# Neural-network predictions for materials that may not exist (not calculations)

Q: What does ML-r2SCAN give for Cu2Rh3In2 (R-3m)?
A: The unscreened plasma energy of free electrons is 4.72 eV.

Q: What does ML-r2SCAN give for rhombohedral Mn5ZnNi9Sn6 (R3m)?
A: The unscreened plasma energy of free electrons is 5.36 eV.

Task: estimate the ML-r2SCAN result for cubic Sc2RuIn (P-43m).
Answer: unscreened plasma energy of free electrons 4.33 eV

Task: estimate the ML-r2SCAN result for hexagonal Co3Rh4Pt (P-6m2).
Answer: unscreened plasma energy of free electrons 5.71 eV

Q: What does ML-r2SCAN give for orthorhombic ZrPtSi2 (Cmcm)?
A: The unscreened plasma energy of free electrons is 3.20 eV.

Q: What does ML-r2SCAN give for orthorhombic Mg3Zr3TiCuPt (Pmm2)?
A: The unscreened plasma energy of free electrons is 2.43 eV.

Task: estimate the ML-r2SCAN result for tetragonal CaYPd5Si2 (P4/mmm).
Answer: unscreened plasma energy of free electrons 3.88 eV

Task: estimate the ML-r2SCAN result for monoclinic Ca3CuP3 (C2/m).
Answer: unscreened plasma energy of free electrons 1.18 eV

Task: estimate the ML-r2SCAN result for Ba3Cu2Y (P4/mmm).
Answer: unscreened plasma energy of free electrons 3.13 eV

Task: estimate the ML-r2SCAN result for tetragonal Sr2RhPd3Sb4 (P-4m2).
Answer: unscreened plasma energy of free electrons 4.16 eV

Q: What does ML-r2SCAN give for trigonal NbZrTi (P3m1)?
A: The unscreened plasma energy of free electrons is 3.98 eV.

Task: estimate the ML-r2SCAN result for tetragonal Na3Ru2Si2N3 (I4/mmm).
Answer: unscreened plasma energy of free electrons 3.48 eV